ML-r²SCAN+U gives SrLiPdF6 in Pccm, No. 49 a bulk modulus of 57 GPa.